ML-DFT-HSE06 predicts that the (001) surface of Al2Se2S [I41md] (from the bulk band edges) has an ionization potential of 6.63 eV.